Learned estimates of DFT results for possibly hypothetical materials (not calculations):

Formula; Theory; Interfacial energy σ [J/m²]
TiCu2Al/Ga2AsP(110); ML-r²SCAN; 0.92